Approximate values: calculated results with some random noise added.

The predicted pair binding energy for Fermi level in the middle of the gap (positive if bound) for Sr on La's site next to a vacancy of La in hexagonal La2O3 (P-3m1), using approximate DFT-HSE06, is about -0.13 eV.
The predicted pair binding energy for (Y_Al-N_i)^0 formed from Y_Al^0 + N_i^0 (positive if bound) for Y on Al's site next to interstitial N in wurtzite AlN (P63mc), using approximate PBE0, is about 0.85 eV.
Going by approximate DFT-HSE06, the pair binding energy for (N_O-H_i)^4+ formed from N_O^3+ + H_i^+ (positive if bound) for N on O's site next to interstitial H in α-Al2O3 (R-3c) (remark: N_O–H_i(+4) may not be converged; the host may rearrange around N_O–H_i(+4)) should be -0.92 eV.
Our approximate DFT-HSE06 estimate of the pair binding energy for Fermi level at the conduction band minimum (positive if bound) for C_N-Sc_Ga in wurtzite GaN (P6_3mc, no. 186) is -0.37 eV.
Going by approximate DFT-r2SCAN, the pair binding energy for (V_O-V_O)^2+ formed from V_O^0 + V_O^2+ (positive if bound) for V_O-V_O in β-Ga2O3 should be 0.1 eV.
Our approximate DFT-HSE06 estimate of the pair binding energy for (Sr_Zr-Ta_Zr)^- formed from Sr_Zr^2- + Ta_Zr^+ (positive if bound) for Sr_Zr-Ta_Zr in monoclinic ZrO2 is about 0.57 eV.
The approximate DFT-r2SCAN number for the pair binding energy for (O_N-V_N)^- formed from O_N^0 + V_N^- (positive if bound) of O_N-V_N in 2H-AlN is 1.99 eV.
Checked the approximate PBE0 pair binding energy for (Nb_Hf-S_O)^7+ formed from Nb_Hf^+ + S_O^6+ (positive if bound) for Nb on Hf's site next to S on O's site in monoclinic HfO2 (P21/c) (remark: Nb_Hf–S_O(+7) may not be converged; the host may rearrange around S_O(+6); S_O(+6) may not be converged; a level of Nb_Hf–S_O may be missing) and got about -1.34 eV.
The entry for V_Mg-H_i in magnesium oxide MgO (Fm-3m, no. 225) records the approximate DFT-HSE06 pair binding energy for Fermi level at the valence band maximum (positive if bound) as about 1.5 eV.
For Al on In's site next to C on O's site in bixbyite In2O3 (Ia-3) (remark: Al_In–C_O(+6) may not be converged; C_O(+6) may not be converged), the pair binding energy for (Al_In-C_O)^6+ formed from Al_In^0 + C_O^6+ (positive if bound) expected from approximate DFT-r2SCAN is 1.1 eV.
Entry for C on Si's site next to interstitial O in beta-Si3N4 (P63/m) (remark: C_Si–O_i(0) can rearrange into a lower defect; C_Si–O_i can rearrange into a lower defect): approximate PBE0 pair binding energy for (C_Si-O_i)^0 formed from C_Si^0 + O_i^0 (positive if bound) = 1.54 eV.
